Compound  Method  Remark  Hole barrier from the first layer into the second [eV]
junction between InGaAs (50% In) and InAlAs (50% In), pseudomorphic on Ge(110)  ML-HSE06 + SOC  this method failed a lab check  0.29
junction between GaSb and GaPSb (75% Sb), pseudomorphic on InP(001)  ML-HSE06 + SOC  this method failed a lab check  0.30
junction between InAsP (18.75% P) and HgCdS (50% Hg), pseudomorphic on GaSb(001)  ML-HSE06 + SOC  this method failed a lab check  0.65
In0.5625Al0.3125Ga0.125As/AlAs0.875Sb0.125 on InP(001)  ML-HSE06 + SOC  this method failed a lab check  0.09
junction between GaAsP (62.5% P) and In$_{0.5625}$Al$_{0.375}$Ga$_{0.0625}$P, pseudomorphic on In$_{0.6875}$Ga$_{0.3125}$As(001)  ML-HSE06 + SOC  this method failed a lab check  0.53
junction between InGaAs (87.5% In) and InAlAs (31.25% In), pseudomorphic on InAs(001)  ML-HSE06 + SOC  this method failed a lab check  0.13
CdS0.75Te0.25/In0.5Al0.5P on GaAs(001)  ML-HSE06 + SOC  this method failed a lab check  0.20
AlAs0.125P0.875/In0.25Al0.75P on GaAs(001)  ML-HSE06 + SOC  this method failed a lab check  -0.01